Estimates, from a fitted model

Short answer: ML-estimated lattice parameter c of intermetallic La₂PbAu₂ (P4/mbm) is 1.586 Angstrom.